Predictions of a model fitted to DFT for possibly hypothetical materials (not first-principles results)

When tetragonal LuSc3TaMnAu (space group P-4m2) is calculated with ML-r²SCAN, the stiffness coefficient c11 is 129 GPa. When orthorhombic CaCu2Zn5 (space group Immm) is calculated with ML-r²SCAN, the reflectivity for light of wavelength 650 nm is 84.1 %. We ran ML-r²SCAN on orthorhombic WCoZr (space group Imm2) and found that its Poisson coefficient is 0.341. When Y4O(NO3)(OH)9 (space group P21) is calculated with ML-r²SCAN shifted to the HSE06 gap, the reciprocal dispersive power is 53.8.